Within ML-r2SCAN+rVV10 with HSE06 band edges, thallium monoselenide (110) (I4/mcm)/InGaP2(100) (P-4m2) [zincblende (110)] is found to have a CBO (TlSe − InGaP2) of -0.98 eV.
CsAcF4 (P4/mmm) was studied in ML-r2SCAN shifted to the HSE06 gap, where its index of refraction at 589 nm for light polarized perpendicular to the c-axis equals 1.51.
Within ML-r2SCAN meta-GGA, Sr2Rh3Sn4 (Fmmm) is found to have an E_coh of 4.24 eV per atom.
CaCu2Pd2 (I4/mmm) was studied in ML-r2SCAN meta-GGA, where its solar absorptance αs (opaque) equals 40.9 %.
AgPdCr (C2/m) was studied in ML-r2SCAN meta-GGA, where its heat of formation with spin-orbit effects included equals -0.06 eV per atom.
Within ML-r2SCAN+rVV10 with HSE06 band edges, calcium bromide (010) (Pnnm)/aluminum phosphide (110) (F-43m) is found to have a CBO (CaBr2 − AlP) of 1.88 eV.
SrPtV2O8 (P-3m1) was studied in ML-DFT (PBEsol), where its modulus of elasticity in tension equals 58 GPa.
ThTc2Si2 (I4/mmm) was studied in ML-r2SCAN meta-GGA, where its product of resistivity and electron mean free path along the least favourable axis equals 14.9 ×10⁻¹⁶ Ω m².
Within ML-r2SCAN+rVV10, Zn0.44Ga0.3In0.26O1.28 glass (remark: a learned potential made the glass) is found to have an average cation coordination number of 4.64.
Tm2Pt (Pnma) was studied in ML-r2SCAN meta-GGA, where its ρ × λ (best axis) equals 15.4 ×10⁻¹⁶ Ω m².
Within ML-r2SCAN+rVV10, InS2Cl2 (C2/m) is found to have a mean sound velocity vm of 1.94 km/s.
Within ML-r2SCAN meta-GGA, Ta4SiSeS3 (I4/mcm) is found to have a volume of 20.5 A^3/atom.
Within ML-HSE06 hybrid DFT, B10H8Cl2Br2N2Pt (C2/c) is found to have an estimated band gap including spin-orbit coupling of 3.28 eV.
Within ML-r2SCAN+rVV10, Fr3Tb2Br9 (R-3c) (at 300 K) is found to have a lattice component of thermal conductivity (κl) of 0.37 W/(m K).
Within ML-HSE06 + spin-orbit coupling, In0.4375Ga0.5625P/In0.5Ga0.5P on GaAs(001) is found to have an estimated energy gap of In0.4375Ga0.5625P of 1.97 eV.
NaNbO3 (P-1) was studied in ML-r2SCAN meta-GGA, where its density-of-states mass md* for holes equals 9.6 mₑ.
Within ML-r2SCAN meta-GGA, Y2Ni4PdGa3 (P-4m2) is found to have a FM stabilisation energy against the most favourable competing order of 0 meV per magnetic atom.
Y2IrGeSi (C2/m) was studied in ML-r2SCAN meta-GGA, where its estimated band gap including spin-orbit coupling equals 0.00 eV.
zirconium trisulfide (001) (P21/m) covered by molybdenum dioxide (10-1) (P21/c) was studied in ML-r2SCAN+rVV10, where its minimum distance across the interface d_min equals 3.07 Å.
Within ML-r2SCAN meta-GGA, DyMn3Al7 (R-3c) is found to have a √⟨v_F²⟩ of 2.95 ×10⁵ m/s.
C6H7IO3 (P-1) was studied in ML-DD-r2SCANH with spin-orbit coupling, where its energy by which the lowest direct gap exceeds the band gap with the DD-r2SCANH functional equals 0.063 eV.
Within ML-r2SCAN meta-GGA, Li2SiSe3 (Cc) is found to have a highest electromechanical coupling constant K² (thickness mode) of 0.85 %.
Within ML-r2SCAN meta-GGA, Te6Pt5Ge (Immm) is found to have a total DOS at the Fermi energy calculated with SOC of 0.350 per eV per atom.
Within ML-r2SCAN+rVV10, barium titanate (100) (P4mm) covered by molybdenum diphosphide (010) (Cmc21) is found to have a minimum distance across the interface d_min of 1.77 Å.